Source of all values: a machine-learned model estimating the named method's output, not calculations or measurements. Some random noise has been added.

[surrogate r2SCAN] The interface segregation energy for a single Al interstitial sitting between the Pt2Sn3 film and the Si(001) surface (remark: an idealized interface) is -2.9 eV.
According to surrogate r2SCAN, the dopant segregation energy (positive if the dopant prefers the semiconductor interior to every interface site) for the P_Ge substitutional defect placed at the amorphous TiO2-on-Ge(001) interface (remark: an idealized interface; a learned potential made the glass) equals about -1.6 eV.
The segregation energy per dopant atom for the Cl_i defect at the amorphous Zr0.9Al0.1O1.95/Si(001) interface (remark: an idealized interface; a learned potential made the glass), according to surrogate r2SCAN, is -5.3 eV.
For substitutional C on the Si site placed at the W5Si3-on-Si(111) interface (remark: an idealized interface), the interfacial dopant segregation energy expected from surrogate r2SCAN is -0.7 eV.
Our surrogate r2SCAN estimate of the interfacial segregation energy for the Mo3Ge/SiGe(110) heterointerface hosting a single Li interstitial (remark: an idealized interface) is about -0.8 eV.
Estimated segregation energy per atom (most stable interface position minus a position inside the semiconductor) for Ti2AlN (MAX phase) on Si(110) with an interstitial Sc atom at the interface (remark: an idealized interface) (surrogate r2SCAN): -2.4 eV.
For the interface segregation energy of B at an interstitial site at the interface that Si(111) forms with Zr2Si (relaxed from COD 2310931) (remark: an idealized interface), surrogate r2SCAN yields -4.5 eV.
Density functional theory with surrogate r2SCAN puts the segregation energy (energy change on moving the dopant from inside the semiconductor to its most stable interface site) for alpha-FeSi2 on SiGe(001) with an extra Co atom between lattice sites at the interface (remark: an idealized interface) at about -2.6 eV.
[surrogate r2SCAN] The interfacial segregation energy for Sb on the Si sublattice at the interface that SiGe(001) forms with LaSi2 (remark: an idealized interface) is -1.23 eV.
Surrogate r2SCAN predicts the bulk-to-interface transfer energy (dopant energy at the best interface site minus that in the semiconductor) for Ga substituting for Si placed at the alpha-FeSi2 (tetragonal)-on-Si(001) interface (remark: an idealized interface) to be -1.54 eV.
For the Ta interstitial in the interfacial region of Sn/Si(111) (remark: an idealized interface), we find the surrogate r2SCAN interface segregation energy (lowest-energy interface site minus semiconductor bulk site) to be -1.8 eV.
Checked the surrogate r2SCAN solute segregation energy (energy with the dopant at its preferred interface site less that with it in the semiconductor) for interstitial Pt at the Nb5Si3/Ge(111) interface (remark: an idealized interface) and got -2.2 eV.
Note on B on a host lattice site located at the Si(110)/Zn boundary (remark: an idealized interface): interface segregation energy with surrogate r2SCAN is -0.59 eV.
The segregation energy (dopant energy at the best interface site minus that inside the semiconductor) obtained with surrogate r2SCAN for one Ru atom in an interstitial position at an interface site in the In (body-centred tetragonal)/Si(110) stack (remark: an idealized interface) is -1.8 eV.
Method: surrogate r2SCAN; property: interface segregation energy; structure: the Cu_i defect at the boundary between Si(111) and a film of Cu (remark: an idealized interface); value: -0.8 eV.
